Estimated by a model fitted to DFT

compound, functional, remark, work of separation W_sep [J/m^2]
hexagonal La(0001)/tetragonal CoSn2(100), surrogate r²SCAN+rVV10, -, 2.84
K(110) on Zr-ended SrZrO3(010), surrogate r²SCAN+rVV10, this method failed a lab check: a work of adhesion's change between two substrates, 0.64
Ir(001) on MoB2(01−12), surrogate r²SCAN+rVV10, "this method has passed no lab check, and failed one on pairs that react", 5.03
CsCl-type TbZn(100)/α-BaCu2S2(101), surrogate r²SCAN+rVV10, this method failed a lab check: work of separation, 2.47
cubic LaH2(110)/loellingite FeAs2(010), surrogate r²SCAN+rVV10, this method failed a lab check: work of separation, 1.37
cubic LiCl(100)/tetragonal SrMoO4(001), surrogate r²SCAN+rVV10, -, 0.37
cubic HfO2(111)/cubic BeSe(111)A, surrogate r²SCAN+rVV10, -, 1.82
fcc Pd(100)/L12 ScRh3(111), surrogate r²SCAN+rVV10, -, 3.96
hexagonal SrP(10-10)/sulvanite-type Cu3TaTe4(110), surrogate r²SCAN+rVV10, -, 1.28
cubic ErSb(100)/MAX-phase Zr2InN(0001), surrogate r²SCAN+rVV10, -, 2.44
hexagonal MoC(11-20)/orthorhombic AlInN2(010) [wurtzite (10-10)], surrogate r²SCAN+rVV10, this method failed a lab check: work of separation, 2.21
α-W(111)/rhombohedral NaInS2(10-14), surrogate r²SCAN+rVV10, this method failed a lab check: work of separation, 2.17
Fd-3m Fe3O4(100) on F-43m CdSe(110), surrogate r²SCAN+rVV10, this method failed a lab check: work of separation, 0.69
cubic Fe(110)/cubic SiGe(110), surrogate r²SCAN+rVV10, this method failed a lab check: work of separation, 3.08
L12 Ni3Si(110)/tetragonal V3B2(110), surrogate r²SCAN+rVV10, -, 5.88
P63/mmc Nb2AlC(0001) on F-43m TbNiSb(100), surrogate r²SCAN+rVV10, this method failed a lab check: work of separation, 3.22